Formula	Functional	Remark	CBO (AgSbO3 − CaZrO3) [eV]
CaZrO3/AgSbO3 on SrTiO3(001)	an ML model of a dielectric-dependent hybrid + spin-orbit coupling	this method failed a lab check	-4.04